Estimated by a model fitted to DFT

alpha-Al2O3 (space group R-3c), Hf-on-Al substitution and a single Cd atom replacing Al side by side
functional: estimated HSE06
binding energy (positive if they attract) (Cd_Al(-1) + Hf_Al(0) → Cd_Al–Hf_Al(-1)): 0.25 eV

zinc-blende SiGe (space group F-43m), As on Ge's site next to interstitial O, an ordered alloy
functional: ML-HSE06
charge-conserving binding energy for As_Ge(+1) + O_i(0) + 2 e⁻ → As_Ge–O_i(-1): 0.16 eV

HfZrO4 (space group Pc), interstitial N atom with B on the Hf sublattice as its nearest neighbour, an ordered alloy
functional: ML-HSE06
fixed-charge binding energy (q = -2): 0.84 eV

molybdenite (MoS2) (space group P63/mmc), Hf_Mo substitutional defect and the Na interstitial side by side
functional: estimated HSE06
binding energy (positive if they attract) (Hf_Mo(-2) + Na_i(+1) → Hf_Mo–Na_i(-1)): 0.86 eV

α-quartz SiO2, nearest-neighbour configuration of Ge substituting for Si and the C interstitial
functional: ML-predicted HSE06
pair binding energy at total charge -1: 0.87 eV

zinc-blende InP (space group F-43m), Cr_i-K_i complex
functional: ML-predicted HSE06
binding energy for all-neutral constituents: 0.22 eV

wurtzite AlN (space group P63mc), Be on Al's site next to interstitial K
functional: ML-estimated HSE06
binding energy (positive if they attract) (Be_Al(0) + K_i(+1) → Be_Al–K_i(+1)): 0.58 eV

beta-Ga2O3 (space group C2/m), N_i-Ni_i pair
functional: ML-estimated HSE06
binding energy with the Fermi level at the host's own trapped hole's level: -1.67 eV

zinc-blende CdTe, Mg on Cd's site next to Mg on Cd's site
functional: ML-predicted HSE06
binding energy (attraction positive) for Mg_Cd(0) + Mg_Cd(0) → Mg_Cd–Mg_Cd(0): 0.05 eV

rhombohedral LaAlO3, La vacancy adjacent to a vacancy left by a missing La atom
functional: ML-estimated HSE06
complex binding energy with E_F at the conduction band's bottom: -1.33 eV

zinc-blende GaAs, S on the As site beside Ca on the Ga site
functional: ML-predicted HSE06
pair binding energy for a Fermi level at the valence band's top: 0.82 eV

baddeleyite-type HfO2, Li_Hf-Fe_i complex
functional: estimated HSE06
defect-pair binding energy for Li_Hf(-1) + Fe_i(+3) → Li_Hf–Fe_i(+2): 2.71 eV

rock-salt MgO, B in place of one Mg atom paired with a F_i interstitial
functional: ML-HSE06
binding energy (positive if they attract) (B_Mg(+1) + F_i(-1) → B_Mg–F_i(0)): 1.69 eV

hexagonal La2O3, Sc on La's site next to interstitial Li
functional: surrogate HSE06
binding energy (positive if they attract) (Sc_La(0) + Li_i(+1) → Sc_La–Li_i(+1)): 0.39 eV

wurtzite GaN, Fe_i interstitial beside a fluorine interstitial
functional: ML-estimated HSE06
binding energy for F_i(-1) + Fe_i(0) → F_i–Fe_i(-1): 0.47 eV

germanium, Sn occupying one Ge site as a nearest neighbour of interstitial F
functional: ML-HSE06
stabilization energy of the pair in Sn_Ge(0) + F_i(-1) → Sn_Ge–F_i(-1): -0.01 eV

zinc-blende ZnS (space group F-43m), substitutional As on the Zn sublattice paired with Sn replacing a Zn atom
functional: ML-estimated HSE06
pair binding energy for a Fermi level at mid-gap: 0.19 eV

rutile TiO2 (space group P42/mnm), nearest-neighbor pair of interstitial F and P on the Ti site
functional: ML-estimated HSE06
E_B (neutral): 2.61 eV

CuAu-I ordered InGaAs2, substitutional In on the As site with Zn at a site normally held by In as its nearest neighbour, an ordered alloy
functional: estimated HSE06
binding energy (positive if they attract) (Fermi level at the valence band's top): 0.84 eV

tetragonal SrTiO3, Lu_Sr-N_O pair
functional: surrogate HSE06
binding energy (positive if they attract) (Fermi level at the host's own trapped hole's level): -0.03 eV

β-Si3N4, single Na atom replacing Si adjacent to the Sn_Si substitutional defect
functional: ML-HSE06
charge-conserving binding energy for Na_Si(+1) + Sn_Si(0) → Na_Si–Sn_Si(+1): 0.39 eV

rutile SnO2 (space group P42/mnm), nearest-neighbor pair of interstitial lithium and a Se_O substitution
functional: ML-HSE06
binding energy (positive if they attract) (Se_O(0) + Li_i(+1) → Se_O–Li_i(+1)): 0.17 eV

3C-SiC, Cl on C's site next to Cl on C's site
functional: surrogate HSE06
binding energy (positive if they attract) (Fermi level at the conduction band's bottom): 0.45 eV

2H-WSe2, Ga-on-W substitution with a single Ga atom replacing W as its nearest neighbour
functional: ML-predicted HSE06
binding energy (positive if they attract) (between neutral defects): 0.77 eV

monoclinic ZrO2, Mg on Zr's site next to Nb on Zr's site
functional: ML-HSE06
energy lowering upon pairing, Mg_Zr(0) + Nb_Zr(+1) → Mg_Zr–Nb_Zr(+1): 0.18 eV

InGaZnO4 (space group P2/m), substitutional Mg on the Zn sublattice next to Zr replacing a Ga atom, an ordered alloy
functional: surrogate HSE06
binding energy of the pair in charge state +1: 0.06 eV

cubic Y2O3 (space group Ia-3), Te on O's site next to Ti on Y's site
functional: estimated HSE06
binding energy when E_F lies at the conduction band's bottom: 0.93 eV

c-Si, N substituting for Si and the Cr_i defect side by side
functional: ML-estimated HSE06
binding energy with pair and constituents neutral: 2.1 eV

diamond (C), chlorine replacing a carbon atom beside silver on the carbon site
functional: surrogate HSE06
association energy for Ag_C(0) + Cl_C(+2) → Ag_C–Cl_C(+2): 4.95 eV

wurtzite BeO, Re-on-Be substitution adjacent to Na on the Be sublattice
functional: surrogate HSE06
binding energy (positive if they attract) (Na_Be(-1) + Re_Be(+1) → Na_Be–Re_Be(0)): 0.83 eV